- Y4Si2O7S3 (space group #141), Mg(Y) defect: ML-DD-RSH-CAM (remark: further charges may be stable) (0/−) acceptor level above the valence band 0.94 eV
- BiCuO2 (space group #11), Sn(Bi) defect: ML-r2SCAN+rVV10 with HSE06 band edges (remark: further charges may be stable) (0/−) acceptor level above the valence band 1.26 eV
- zinc germanium nitride (ZnGeN2) (space group #194), V(Zn) defect: ML-HSE06 (remark: further charges may be stable) (0/−) acceptor level above the valence band 0.58 eV
- lutetium orthovanadate (LuVO4) (space group #88), vanadium on the Lu site: ML-r2SCAN with HSE06 band edges (remark: further charges may be stable) (0/−) acceptor level above the valence band 3.40 eV
- ZnSnAsP (space group #24), Li(Zn) defect: ML-HSE06 (remark: further charges may be stable) (0/−) acceptor level above the valence band 0.02 eV
- Y3Ag3Bi4 (space group #220), Ag(Y) defect: ML-DD-RSH-CAM (remark: further charges may be stable) (0/−) acceptor level above the valence band 0.00 eV
- In2GeSe (space group #122), Nb(In) defect: ML-HSE06 (remark: further charges may be stable) (0/−) acceptor level above the valence band 0.87 eV
- Li4Cd2Sn2S9 (space group #8), S(Cd) defect: ML-r2SCAN with HSE06 band edges (remark: further charges may be stable) (0/−) acceptor level above the valence band 1.67 eV
- MgInTe2 (space group #122), In(Te) defect: ML-HSE06 (remark: further charges may be stable) (0/−) acceptor level above the valence band 0.80 eV
- Zn5Se4S (space group #156), N(S) defect: ML-r2SCAN+rVV10 with HSE06 band edges (remark: further charges may be stable) (0/−) acceptor level above the valence band 0.10 eV
- LaSbCu2O2Se2 (space group #99), V(La) defect: ML-HSE06 (remark: further charges may be stable) (0/−) acceptor level above the valence band 0.00 eV
- Sr3In4O9 (space group #155), V(O) defect: ML-r2SCAN with HSE06 band edges (remark: further charges may be stable) (0/−) acceptor level above the valence band 3.31 eV
- Sr3Al3As5 (space group #167), V(As) defect: ML-r2SCAN+rVV10 with HSE06 band edges (remark: further charges may be stable) (0/−) acceptor level above the valence band 1.53 eV
- Al11O15N (space group #1), Mg(Al) defect: ML-r2SCAN with HSE06 band edges (remark: further charges may be stable) (0/−) acceptor level above the valence band 1.90 eV
- lanthanum niobate (LaNbO4) (space group #15), W(Nb) defect: ML-r2SCAN with HSE06 band edges (remark: further charges may be stable) (0/−) acceptor level above the valence band 5.00 eV
- Rb2CrSe3 (space group #15), Cr(Se) defect: ML-HSE06 (remark: further charges may be stable) (0/−) acceptor level above the valence band 1.15 eV